compound; theory; remark; electron barrier from the first layer into the second [eV]
In0.5625Ga0.4375As0.8125Sb0.1875/AlSb, coherently strained to (110)-oriented Ge; ML-HSE06 with spin–orbit coupling; this method failed a lab check; 0.2
AlGaAs (Al fraction 0.5)/ZnMgS (Zn fraction 0.1875), coherently strained to (110)-oriented ZnS0.1875Se0.8125; ML-HSE06 with spin–orbit coupling; this method failed a lab check; 0.0
In0.0625Ga0.9375As0.125P0.875/In0.75Ga0.25P on In0.125Al0.875As(001); ML-HSE06 with spin–orbit coupling; this method failed a lab check; -0.1
SiGe (Ge fraction 0.03125)/InGaAs (In fraction 0.625), coherently strained to (110)-oriented GaAs; ML-HSE06 with spin–orbit coupling; this method failed a lab check; 0.0
GaAsSb (Sb fraction 0.5625)/InAlAs (In fraction 0.25), coherently strained to (001)-oriented AlAs0.8125Sb0.1875; ML-HSE06 with spin–orbit coupling; this method failed a lab check; 0.2
InGaSb (In fraction 0.5)/AlSb, coherently strained to (001)-oriented InAs; ML-HSE06 with spin–orbit coupling; this method failed a lab check; 0.5
In0.1875Ga0.8125As0.0625Sb0.9375/InGaSb (In fraction 0.125), coherently strained to (001)-oriented GaSb; ML-HSE06 with spin–orbit coupling; this method failed a lab check; 0.1
AlAsSb (Sb fraction 0.0625)/In0.375Al0.625As0.875Sb0.125, coherently strained to (001)-oriented GaAs; ML-HSE06 with spin–orbit coupling; this method failed a lab check; 0.1
GaAs0.25Sb0.75/GaAs0.5Sb0.5 on GaAs0.375Sb0.625(001); ML-HSE06 with spin–orbit coupling; this method failed a lab check; -0.2
In0.1875Ga0.8125As0.3125Sb0.6875/GaSb, coherently strained to (001)-oriented GaSb; ML-HSE06 with spin–orbit coupling; this method failed a lab check; 0.4
Al0.75Ga0.25As0.75Sb0.25/GaAsP (P fraction 0.3125), coherently strained to (001)-oriented InP; ML-HSE06 with spin–orbit coupling; this method failed a lab check; -0.4
In0.3125Ga0.6875As0.75Sb0.25/AlAsSb (Sb fraction 0.5), coherently strained to (110)-oriented Ge; ML-HSE06 with spin–orbit coupling; this method failed a lab check; 0.1
AlAs0.1875Sb0.8125/GaAs0.375Sb0.625 on In0.09Ga0.91As(001); ML-HSE06 with spin–orbit coupling; this method failed a lab check; 0.2
In0.3125Ga0.6875As0.8125Sb0.1875/Hg0.0625Zn0.9375S0.8125Te0.1875, coherently strained to (001)-oriented InP; ML-HSE06 with spin–orbit coupling; this method failed a lab check; 0.4
AlGaSb (Al fraction 0.4375)/In0.3125Ga0.6875As0.1875Sb0.8125, coherently strained to (110)-oriented InAs; ML-HSE06 with spin–orbit coupling; this method failed a lab check; -0.6
In0.1875Ga0.8125As/ZnS0.375Se0.625 on In0.375Ga0.625As(001); ML-HSE06 with spin–orbit coupling; this method failed a lab check; 0.4
In0.125Ga0.875As0.1875Sb0.8125/InAs0.875Sb0.125 on GaSb(110); ML-HSE06 with spin–orbit coupling; this method failed a lab check; -0.6
In0.1875Al0.8125N/Al0.875Ga0.125N on AlN(10−10); ML-HSE06 with spin–orbit coupling; this method failed a lab check; 0.9
MgSe/InSb, coherently strained to (001)-oriented GaSb; ML-HSE06 with spin–orbit coupling; this method failed a lab check; -0.6
SiGe (Ge fraction 0.96875)/Ge, coherently strained to (001)-oriented Ge0.9Sn0.1; ML-HSE06 with spin–orbit coupling; this method failed a lab check; 0.0
SiGe (Ge fraction 0.96875)/SiGe (Ge fraction 0.84375), coherently strained to (001)-oriented InP; ML-HSE06 with spin–orbit coupling; this method failed a lab check; 0.1
GaAs0.75P0.25/Al0.375Ga0.625P on GaAs(110); ML-HSE06 with spin–orbit coupling; this method failed a lab check; 0.0
MgS/CdS, coherently strained to (001)-oriented CdS0.125Se0.875; ML-HSE06 with spin–orbit coupling; this method failed a lab check; -1.4
In0.6875Ga0.3125As0.125P0.875/AlAsP (P fraction 0.125), coherently strained to (110)-oriented AlAs0.1875P0.8125; ML-HSE06 with spin–orbit coupling; this method failed a lab check; 0.0
In0.1875Ga0.8125As0.6875Sb0.3125/InAlAs (In fraction 0.5625), coherently strained to (110)-oriented InP; ML-HSE06 with spin–orbit coupling; this method failed a lab check; 0.2
In0.0625Ga0.9375As0.4375P0.5625/Zn0.5625Cd0.4375S0.875Te0.125, coherently strained to (001)-oriented GaAs; ML-HSE06 with spin–orbit coupling; this method failed a lab check; -0.4
In0.75Ga0.25P/In0.5Al0.3125Ga0.1875As on In0.28Ga0.72As(001); ML-HSE06 with spin–orbit coupling; this method failed a lab check; 0.0
In0.125Al0.875P0.6875Sb0.3125/In0.5Al0.5As0.875P0.125, coherently strained to (001)-oriented AlAs0.25Sb0.75; ML-HSE06 with spin–orbit coupling; this method failed a lab check; 0.0
InAlAs (In fraction 0.8125)/AlGaAs (Al fraction 0.75), coherently strained to (001)-oriented GaAs; ML-HSE06 with spin–orbit coupling; this method failed a lab check; 0.6
InGaAs (In fraction 0.25)/HgMgS (Hg fraction 0.6875), coherently strained to (001)-oriented InP; ML-HSE06 with spin–orbit coupling; this method failed a lab check; -0.3
GaSb/CdMgSe (Cd fraction 0.5), coherently strained to (110)-oriented GaSb; ML-HSE06 with spin–orbit coupling; this method failed a lab check; -0.3
InAs0.9375P0.0625/In0.0625Al0.5625Ga0.375As0.5Sb0.5 on GaSb(110); ML-HSE06 with spin–orbit coupling; this method failed a lab check; 0.9